Estimated by a model fitted to DFT

## α-Al2O3 in R-3c, Zn occupying one Al site directly beside the Re-on-Al substitution
surrogate HSE06 results
association energy for Re_Al(+3) + Zn_Al(0) → Re_Al–Zn_Al(+3): 1.28 eV

## diamond cubic Si in Fd-3m, complex of lanthanum substituting for silicon and sulfur in place of one silicon atom
surrogate HSE06 results
pair binding energy at total charge -1: 1.64 eV

## monoclinic HfO2, Zr on the Hf site next to interstitial K
ML-HSE06 results
pair binding energy (Zr_Hf(0) + K_i(-1) → Zr_Hf–K_i(-1)): 0.38 eV

## 4H-SiC in P63mc, extra, interstitial N atom beside B on the Si site
ML-HSE06 results
binding energy (positive if they attract) (B_Si(-1) + N_i(+1) → B_Si–N_i(0)): 2.27 eV

## cubic GaAs, nearest-neighbour configuration of substitutional P on the As site and the O-on-As substitution
surrogate HSE06 results
fixed-charge binding energy (q = +1): 0.1 eV

## alpha-quartz SiO2 in P3221, F_i-Li_i complex
surrogate HSE06 results
pair binding energy for a Fermi level at the conduction band's bottom: -0.19 eV

## β-Si3N4, Zr on the Si site paired with an extra, interstitial Na atom
surrogate HSE06 results
binding energy (positive if they attract) (Zr_Si(0) + Na_i(+1) → Zr_Si–Na_i(+1)): 0.25 eV

## wurtzite AlN in P63mc, Re at a site normally held by Al paired with an extra N atom between lattice sites at nearest-neighbour distance
ML-estimated HSE06 results
pair binding energy (Re_Al(+1) + N_i(+1) → Re_Al–N_i(+2)): 1.25 eV

## rock-salt MgO, complex of a C_O substitution and Cl at an O site
ML-estimated HSE06 results
pair binding energy for a Fermi level at the conduction band's bottom: 1.39 eV

## CuAu-I ordered InGaAs2 in P-4m2, O_As substitution beside Mn in place of one Ga atom, an ordered alloy
ML-predicted HSE06 results
binding energy (positive if they attract) (between neutral defects): 1.24 eV

## β-Ga2O3, arsenic on the oxygen site paired with silicon in place of one gallium atom
surrogate HSE06 results
binding energy of the complex formed via As_O(0) + Si_Ga(+1) → As_O–Si_Ga(+1): -0.05 eV

## wurtzite GaN, substitutional As on the Ga site adjacent to an empty Ga lattice site
ML-predicted HSE06 results
pair binding energy (As_Ga(+2) + v_Ga(0) → As_Ga–v_Ga(+2)): 0.75 eV